Machine-learning estimates, not calculations

At the ML-estimated HSE06 level, Sc at a site normally held by Ge directly beside substitutional Mo on the Ge site in alpha-quartz GeO2 (P3121) (remark: shallow levels aren't counted) shows a E_C − ε(0/-1) of 1.48 eV.
At the ML-estimated HSE06 level, the first-neighbour pair formed by the Y_Al substitutional defect and one Al atom in an interstitial position in α-Al2O3 shows a binding energy of the +1 complex of 0.69 eV.
According to ML-predicted HSE06, a Ga atom occupying an O site next to substitutional Mn on the Zr sublattice in monoclinic ZrO2 (remark: shallow levels aren't counted) has a thermodynamic charge transition level (0/-1) from the valence band of 3.25 eV.
At the ML-predicted HSE06 level, Cl on C's site next to O on C's site in diamond shows a binding energy (positive if they attract) (Fermi level at the valence band's top) of 1.47 eV.
According to ML-estimated HSE06, the nearest-neighbour pair of a single Cl interstitial and the Sc-on-Si substitution in diamond cubic Si (Fd-3m) has an association energy for Sc_Si(-1) + Cl_i(+1) → Sc_Si–Cl_i(0) of 1.12 eV.
At the surrogate HSE06 level, the nearest-neighbour configuration of the As-on-Hf substitution and the Hf vacancy in polar orthorhombic HfO2 shows an energy lowering upon pairing, As_Hf(+1) + v_Hf(-1) → As_Hf–v_Hf(0) of 0.88 eV.
According to estimated HSE06, substitutional phosphorus on the nitrogen sublattice paired with a vacant nitrogen site in wurtzite AlN (P63mc) has a defect-pair binding energy for P_N(0) + v_N(+2) → P_N–v_N(+2) of 0.45 eV.
At the ML-estimated HSE06 level, an interstitial Na atom as a nearest neighbour of the Mn_i defect in 3C-SiC shows a binding energy (positive if they attract) (between neutral defects) of 0.36 eV.
According to surrogate HSE06, a V_Zn vacancy beside an yttrium atom occupying a zinc site in zinc-blende ZnSe (remark: shallow levels aren't counted) has a ε(+1/0) − E_V of 0.35 eV.
According to surrogate HSE06, a Be_Si substitution paired with P at a Si site in β-Si3N4 has a binding energy when E_F lies at the valence band's top of 0.4 eV.
At the ML-HSE06 level, an interstitial F atom immediately neighbouring the K_i defect in hexagonal GaN shows a pair binding energy at total charge +2 of -0.03 eV.
According to ML-HSE06, the C_O-Be_i complex in B4 ZnO has a binding energy (positive if they attract) (between neutral defects) of 2.51 eV.
At the surrogate HSE06 level, the Cd_Ge-Zn_Ge pair in germanium shows a pair binding energy (Cd_Ge(-2) + Zn_Ge(-2) + 2 h⁺ → Cd_Ge–Zn_Ge(-2)) of -0.22 eV.
At the ML-estimated HSE06 level, an oxygen atom occupying a gallium site paired with a gallium atom at an interstitial site in monoclinic Ga2O3 shows a binding energy for O_Ga(-1) + Ga_i(+3) → O_Ga–Ga_i(+2) of 4.18 eV.
At the estimated HSE06 level, Ga on the In sublattice directly beside As at a site normally held by P in zinc-blende InP shows a stabilization energy of the pair in As_P(0) + Ga_In(0) → As_P–Ga_In(0) of 0.06 eV.
At the ML-predicted HSE06 level, Sr on the Ga sublattice adjacent to an interstitial K atom in zinc-blende GaSb shows a fixed-charge binding energy (q = 0) of 0.37 eV.
According to ML-predicted HSE06, the C_N-Cl_N complex in sinoite (Si2N2O) has a binding energy (positive if they attract) (between neutral defects) of 1.7 eV.
At the ML-estimated HSE06 level, P at a site normally held by Si with one P atom in place of a host O atom as its nearest neighbour in α-quartz SiO2 shows a charge-conserving binding energy for P_O(+2) + P_Si(+1) → P_O–P_Si(+3) of -0.45 eV.
At the surrogate r2SCAN level, the F interstitial in Ag (Fm-3m) (fcc) shows a migration enthalpy of 0.33 eV.
At the ML-HSE06 level, Re substituting for B paired with a single N interstitial at nearest-neighbour distance in BN (F-43m) (remark: shallow levels aren't counted) shows a +2/+1 level relative to the VBM of 0.64 eV.
At the ML-estimated r2SCAN level, N migration by the vacancy mechanism in CaF2 (Fm-3m) (fluorite-type, on F's site, paired with a vacancy of F, charge -1) shows a migration barrier of 1.43 eV.
According to ML-predicted HSE06, a single H interstitial paired with one Ca atom in place of a host W atom at nearest-neighbour distance in bulk 2H-WSe2 has a binding energy (positive if they attract) (between neutral defects) of 1.82 eV.
According to ML-estimated HSE06, the first-neighbour pair formed by Al substituting for Zn and Te substituting for S in zinc-blende ZnS has a binding energy of the +1 complex of 0.07 eV.
According to ML-estimated HSE06, Zr interstitial carrying total charge +1 in zinc-blende ZnTe has an energy barrier for diffusion (excluding formation) of 1.72 eV.
At the surrogate HSE06 level, a complex of a C atom at an interstitial site and an extra, interstitial Cl atom in B1 MgO shows an equilibrium binding energy at the conduction band's bottom of 0.16 eV.
According to ML-r2SCAN, Ca migration by the interstitial mechanism in BAs (F-43m) (zinc-blende, charge +2) has a kinetic barrier to long-range diffusion of 1.82 eV.
According to surrogate HSE06, P on Zr's site next to interstitial O in HfZrO4 (Pc) (an ordered alloy) (remark: shallow levels aren't counted) has a (-1/-3) level measured from the valence band maximum of 4.58 eV.
According to surrogate HSE06, Mg on Sn's site next to Si on Sn's site in rutile SnO2 (P42/mnm) has a binding energy (positive if they attract) (Mg_Sn(0) + Si_Sn(0) → Mg_Sn–Si_Sn(0)) of 0.93 eV.